# Approximate values from a learned model for possibly hypothetical materials (not simulated directly)

According to ML-r²SCAN+rVV10, C₁₂H₉N₂O₅AsV (space group P2₁/m) has a mean electron mass of 8.3 m_e.